{"formula": "Au2Ca3O7", "sg": "I4/mmm", "xc": "ML-r2SCAN", "shear modulus [GPa]": 50}
{"formula": "ThSiSe", "sg": "I4/mmm", "case": "(110) surface", "xc": "ML-RPBE", "surface energy [J/m²]": 0.67}
{"formula": "AuBaTl3", "sg": "I4mm", "case": "(110) facet", "xc": "ML-r2SCAN", "work function [eV]": 3.32}
{"formula": "a-B23.5Ge9.8Mg5.9O60.8", "xc": "ML-r²SCAN+rVV10", "remark": "a learned potential made the glass", "formation energy [eV/atom]": -2.33}